## cubic TaC(100)/tetragonal GeO2(101) interface, coincidence cell 2
ML-r2SCAN+rVV10 with HSE06 band edges results
remark: this method failed a lab check
electron barrier: 0.4 eV

## hexagonal Zr(0001)/monoclinic MgWO4(010) interface
ML-r2SCAN+rVV10 with HSE06 band edges results
remark: this method failed a lab check
electron barrier: 0.4 eV

## hexagonal Dy(0001)/cubic ZnGa2O4(100) interface
ML-r2SCAN+rVV10 with HSE06 band edges results
remark: this method failed a lab check; 4f levels left out
electron barrier: 0.2 eV

## tetragonal MoO2(001)/rhombohedral LaCuO2(01-12) interface
ML-r2SCAN+rVV10 with HSE06 band edges results
remark: this method failed a lab check
electron barrier: 1.7 eV